{"compound": "monoclinic Cs2ZnN2H2", "space_group": "C2/m, monoclinic", "method": "ML-r2SCAN+rVV10", "estimated band gap [eV]": 2.06}